Within ML-r2SCAN meta-GGA, WO3N2H4 (P3_221, No. 154) is found to have a hole eff. mass of 3.23 m_0.